Approximate values from a learned model for materials that may not exist

Calculations on AgBi<sub>3</sub>O<sub>10</sub>As<sub>2</sub> [No. 2] with ML-r²SCAN + SOC yield a hole-band spin splitting of 0.00 meV.

Calculations on Au<sub>2</sub>Ni<sub>2</sub>Sr<sub>3</sub> [No. 12] with ML-r2SCAN meta-GGA yield a shear wave velocity of 1.72 km s⁻¹.

With ML-r2SCAN meta-GGA, we obtain for Sc12Mg3Pd [P4/mmm] a cell volume per atom of 23.6 Å³ per atom.

With ML-r2SCAN meta-GGA, we obtain for BaSr2Pb2 [P4/nmm] a D(E<sub>F</sub>) of 0.491 per eV per atom.

Calculations on U<sub>2</sub>AsC<sub>2</sub> [No. 164] with ML-r2SCAN meta-GGA yield an electrical resistivity times electron MFP of 30.4 ×10⁻¹⁶ Ω m².

With ML-r2SCAN meta-GGA, we obtain for AgIrZr<sub>4</sub> [No. 97] a plasmonic quality factor −ε<sub>1</sub>/ε<sub>2</sub> at 633 nm of 0.26.

Calculations on ZnInPd<sub>2</sub>Ni<sub>2</sub>Sc<sub>2</sub> [No. 115] with ML-r2SCAN meta-GGA yield a dip reflectivity R<sub>dip</sub> of 38.7 %.

With ML-r2SCAN meta-GGA, we obtain for ZnGaIr2Rh [C2/m] an unscreened free-carrier plasma energy ħω_p of 4.13 eV.

Calculations on K3LiAg4Br8 [P21/c] with ML-r²SCAN+rVV10 yield a F<sub>vib</sub> including zero-point energy at 100 K of 5.8 meV per atom.

With ML-r2SCAN meta-GGA, we obtain for Ga<sub>5</sub>Zr<sub>2</sub>Ge [No. 55] a D(E<sub>F</sub>) of 0.377 per eV per atom.

Calculations on AuRu<sub>2</sub>La<sub>3</sub> [No. 123] with ML-r2SCAN meta-GGA yield a reflectance at 633 nm of 56.3 %.

Calculations on GaGd<sub>4</sub>Si<sub>3</sub>N<sub>7</sub>O<sub>3</sub> [No. 2] with ML-r²SCAN shifted to the HSE06 gap yield an optical absorption edge at 1 μm⁻¹ (direct transitions only) of 4.27 eV.